Hf2CuAg5 (space group Pbam)
functional: ML-DFT-r2SCAN
ρλ: 17 ×10⁻¹⁶ Ω m²

Co7In8 (space group R-3m)
functional: ML-DFT-r2SCAN
ρλ: 27 ×10⁻¹⁶ Ω m²

SrRh2Si2 (space group #70)
functional: ML-DFT-r2SCAN
ρλ: 26 ×10⁻¹⁶ Ω m²

La3MgAlGa2 (space group #216)
functional: ML-DFT-r2SCAN
ρλ: 50 ×10⁻¹⁶ Ω m²

HoAuSi (space group P63mc)
functional: ML-DFT-r2SCAN
ρλ: 84 ×10⁻¹⁶ Ω m²

NbPdAu (space group R3m)
functional: ML-DFT-r2SCAN
ρλ: 9 ×10⁻¹⁶ Ω m²

ScRe4MoC4 (space group #164)
functional: ML-DFT-r2SCAN
ρλ: 18 ×10⁻¹⁶ Ω m²

SrErTi2Fe3Si4 (space group #139)
functional: ML-DFT-r2SCAN
ρλ: 27 ×10⁻¹⁶ Ω m²